Surrogate-model predictions

At the estimated r2SCAN+rVV10 level, a film of rhombohedral NiS(11-20) on tetragonal Hf₂Si(101) shows a work of separation of 3.04 J m⁻².
At the estimated r2SCAN+rVV10 level, a film of orthorhombic Nb₂C(100) on hexagonal NdGa₂(10-11) shows a work of separation of 3.09 J m⁻².
At the estimated r2SCAN+rVV10 level, the Au(001)/In₂O₃(11−20) (corundum structure) interface (remark: this method failed a lab check: a work of adhesion's change between two substrates) shows a work of separation of 1.09 J m⁻².
At the estimated r2SCAN+rVV10 level, a film of cubic Ra(110) on cubic SrO(100) (remark: this method failed a lab check: work of separation) shows a work of separation of 0.38 J m⁻².